Estimated by a model fitted to DFT

film of SrSi6N8(010) on hexagonal MoTe2(0001)
functional: ML-r2SCAN+rVV10
work of separation: 0.35 J/m²

film of Fe3Al2Si4(010) on Lu2Sn2O7(110)
functional: ML-r2SCAN+rVV10
remark: this method failed a lab check: work of separation
work of separation: 2.53 J/m²